single-layer GaSe contacted by VN (100) was studied in ML-r²SCAN+rVV10 with HSE06 band edges (remark: this method failed a lab check), where its E<sub>c</sub> − E<sub>F</sub> at the interface equals 0.5 eV.

Within ML-r²SCAN+rVV10 with HSE06 band edges, single-layer GaSe contacted by HfSiS (remark: this method failed a lab check) is found to have an E<sub>c</sub> − E<sub>F</sub> at the interface of 1.4 eV.

Within ML-r²SCAN+rVV10 with HSE06 band edges, single-layer GeSe contacted by Cu (100) (remark: this method failed a lab check) is found to have an E<sub>c</sub> − E<sub>F</sub> at the interface of 0.8 eV.

single-layer WSi<sub>2</sub>N<sub>4</sub> contacted by Hf (0001) was studied in ML-r²SCAN+rVV10 with HSE06 band edges (remark: this method failed a lab check), where its E<sub>c</sub> − E<sub>F</sub> at the interface equals 0.8 eV.

Within ML-r²SCAN+rVV10 with HSE06 band edges, single-layer MoSe<sub>2</sub> contacted by Cu (110) (remark: this method failed a lab check) is found to have an E<sub>c</sub> − E<sub>F</sub> at the interface of 0.6 eV.

single-layer SnS contacted by HfTe<sub>2</sub> was studied in ML-r²SCAN+rVV10 with HSE06 band edges (remark: this method failed a lab check), where its E<sub>c</sub> − E<sub>F</sub> at the interface equals 1.7 eV.

Within ML-r²SCAN+rVV10 with HSE06 band edges, single-layer BiOCl contacted by Cd (10-10) (remark: this method failed a lab check) is found to have an E<sub>c</sub> − E<sub>F</sub> at the interface of -0.3 eV.

Within ML-r²SCAN+rVV10 with HSE06 band edges, single-layer BiOBr contacted by PtTe<sub>2</sub> (remark: this method failed a lab check) is found to have an E<sub>c</sub> − E<sub>F</sub> at the interface of -0.3 eV.

Within ML-r²SCAN+rVV10 with HSE06 band edges, single-layer ZrS<sub>3</sub> contacted by Cu (110) (remark: this method failed a lab check) is found to have an E<sub>c</sub> − E<sub>F</sub> at the interface of 0.2 eV.

Within ML-r²SCAN+rVV10 with HSE06 band edges, monolayer BiOCl on Y(0001) (remark: this method failed a lab check) is found to have an E<sub>c</sub> − E<sub>F</sub> at the interface of 0.3 eV.

Within ML-r²SCAN+rVV10 with HSE06 band edges, single-layer GaS contacted by As (0001) (remark: this method failed a lab check) is found to have an E<sub>c</sub> − E<sub>F</sub> at the interface of 0.8 eV.

monolayer ZrNCl on Pd(100) was studied in ML-r²SCAN+rVV10 with HSE06 band edges (remark: this method failed a lab check), where its E<sub>c</sub> − E<sub>F</sub> at the interface equals 0.2 eV.

single-layer Bi<sub>2</sub>Se<sub>3</sub> contacted by Tl (0001) was studied in ML-r²SCAN+rVV10 with HSE06 band edges (remark: this method failed a lab check), where its E<sub>c</sub> − E<sub>F</sub> at the interface equals -0.9 eV.

single-layer MoS<sub>2</sub> contacted by Pd (110) was studied in ML-r²SCAN+rVV10 with HSE06 band edges (remark: this method failed a lab check), where its E<sub>c</sub> − E<sub>F</sub> at the interface equals 0.9 eV.

Within ML-r²SCAN+rVV10 with HSE06 band edges, monolayer SnO on Pd(100) (remark: this method failed a lab check) is found to have an E<sub>c</sub> − E<sub>F</sub> at the interface of 2.1 eV.

Within ML-r²SCAN+rVV10 with HSE06 band edges, single-layer WSi<sub>2</sub>N<sub>4</sub> contacted by CoSi<sub>2</sub> (110) (remark: this method failed a lab check) is found to have an E<sub>c</sub> − E<sub>F</sub> at the interface of 1.8 eV.

single-layer SnS contacted by WSi<sub>2</sub> (110) was studied in ML-r²SCAN+rVV10 with HSE06 band edges (remark: this method failed a lab check), where its E<sub>c</sub> − E<sub>F</sub> at the interface equals 0.8 eV.

Within ML-r²SCAN+rVV10 with HSE06 band edges, single-layer SnS<sub>2</sub> contacted by WSi<sub>2</sub> (110) (remark: this method failed a lab check) is found to have an E<sub>c</sub> − E<sub>F</sub> at the interface of 0.4 eV.

single-layer BiOBr contacted by Tl (10-10) was studied in ML-r²SCAN+rVV10 with HSE06 band edges (remark: this method failed a lab check), where its E<sub>c</sub> − E<sub>F</sub> at the interface equals -0.5 eV.

monolayer α-In2Se3 (octahedral In down) on CoSi2(110) was studied in ML-r²SCAN+rVV10 with HSE06 band edges (remark: this method failed a lab check), where its E<sub>c</sub> − E<sub>F</sub> at the interface equals -0.2 eV.

Within ML-r²SCAN+rVV10 with HSE06 band edges, single-layer PtSe<sub>2</sub> contacted by Sb (0001) (remark: this method failed a lab check) is found to have an E<sub>c</sub> − E<sub>F</sub> at the interface of 0.4 eV.

Within ML-r²SCAN+rVV10 with HSE06 band edges, single-layer PtTe<sub>2</sub> contacted by Pd (100) (remark: this method failed a lab check) is found to have an E<sub>c</sub> − E<sub>F</sub> at the interface of 1.0 eV.

Within ML-r²SCAN+rVV10 with HSE06 band edges, single-layer SnO contacted by 1T-TaS<sub>2</sub> (remark: this method failed a lab check) is found to have an E<sub>c</sub> − E<sub>F</sub> at the interface of 2.8 eV.

Within ML-r²SCAN+rVV10 with HSE06 band edges, single-layer antimonene contacted by TiC (100) (remark: this method failed a lab check) is found to have an E<sub>c</sub> − E<sub>F</sub> at the interface of 0.9 eV.

monolayer InSe on Pt(111) was studied in ML-r²SCAN+rVV10 with HSE06 band edges (remark: this method failed a lab check), where its E<sub>c</sub> − E<sub>F</sub> at the interface equals 0.7 eV.

Within ML-r²SCAN+rVV10 with HSE06 band edges, single-layer HfSe<sub>2</sub> contacted by Ca<sub>2</sub>N (remark: this method failed a lab check) is found to have an E<sub>c</sub> − E<sub>F</sub> at the interface of 0.1 eV.

single-layer MoSi<sub>2</sub>N<sub>4</sub> contacted by Sb (01-12) was studied in ML-r²SCAN+rVV10 with HSE06 band edges (remark: this method failed a lab check), where its E<sub>c</sub> − E<sub>F</sub> at the interface equals 0.5 eV.

Within ML-r²SCAN+rVV10 with HSE06 band edges, single-layer PdS<sub>2</sub> contacted by NiAl (110) (remark: this method failed a lab check) is found to have an E<sub>c</sub> − E<sub>F</sub> at the interface of 0.8 eV.

single-layer PtSe<sub>2</sub> contacted by In (101) was studied in ML-r²SCAN+rVV10 with HSE06 band edges (remark: this method failed a lab check), where its E<sub>c</sub> − E<sub>F</sub> at the interface equals 0.6 eV.

single-layer WSi<sub>2</sub>N<sub>4</sub> contacted by Pd (111) was studied in ML-r²SCAN+rVV10 with HSE06 band edges (remark: this method failed a lab check), where its E<sub>c</sub> − E<sub>F</sub> at the interface equals 1.3 eV.

single-layer GaTe contacted by Ag (111) was studied in ML-r²SCAN+rVV10 with HSE06 band edges (remark: this method failed a lab check), where its E<sub>c</sub> − E<sub>F</sub> at the interface equals 0.4 eV.

Within ML-r²SCAN+rVV10 with HSE06 band edges, monolayer WSSe (Se side down) on Mg(10-10) (remark: this method failed a lab check) is found to have an E<sub>c</sub> − E<sub>F</sub> at the interface of 0.6 eV.